Estimated by a model fitted to DFT

compound	system	functional	result
sapphire (aluminum(III) oxide)	iron replacing aluminum complexed with an interstitial sodium atom	ML-DFT-HSE06	pairing energy ((Fe_Al–Na_i)⁰ formed from Fe_Al¹⁻ + Na_i¹⁺, > 0 is attractive) 0.82 eV
monoclinic hafnium(IV) oxide	nitrogen replacing oxygen complexed with rhenium replacing hafnium	surrogate DFT-HSE06	pairing energy ((N_O–Re_Hf)¹⁺ formed from N_O¹⁻ + Re_Hf²⁺, > 0 is attractive) 1.31 eV